Surrogate-model predictions

Q: What does ML-predicted r2SCAN+rVV10 give for the SrGa4O7(100)/cubic CsPbBr3(100) interface?
A: The work of separation W_sep is 1 J m⁻².